Estimated by a model fitted to DFT

According to estimated HSE06, an extra Co atom between lattice sites with a single N atom replacing C as its nearest neighbour in β-SiC (remark: shallow levels aren't counted) has a transition level below conduction band (+3/+2) of 2.16 eV. At the ML-HSE06 level, interstitial N next to interstitial Na in diamond cubic Si [Fd-3m] (remark: shallow levels aren't counted) shows a charge transition level (+2/+1) below the conduction band minimum of 1.08 eV. At the surrogate HSE06 level, N on O's site next to interstitial Cr in monoclinic HfO2 (remark: shallow levels aren't counted) shows a charge transition level (-2/-3) below the conduction band minimum of 0.05 eV. At the ML-predicted HSE06 level, a vacancy left by a missing Zr atom and N occupying one O site side by side in Hf0.5Zr0.5O2 in hafnia's polar orthorhombic form, with Hf and Zr in alternate (001) planes (remark: shallow levels aren't counted) shows a -1/-3 thermodynamic level below the CBM of 2.59 eV. According to estimated HSE06, substitutional As on the Al site adjacent to one La atom in place of a host Al atom in corundum (Al2O3) (remark: shallow levels aren't counted) has a charge transition level (-2/-3) below the conduction band minimum of 0.31 eV.